Estimated by a model fitted to DFT

praseodymium hexaboride (111) (Pm-3m)/ErMg(111) (Pm-3m) stack | estimated r²SCAN+rVV10 | work of separation 2.34 J/m²
strontium(001) deposited on dimolybdenum carbide (101) | estimated r²SCAN+rVV10 (remark: this method has passed no lab check, and failed one on pairs that react) | work of separation 1.92 J/m²